Values estimated by a neural network (not simulated directly).

ML-r²SCAN with HSE06 band edges run on La4Rh3/SiGe(110) metal-semiconductor junction (remark: this method failed a lab check) finished: electron injection barrier = 0.64 eV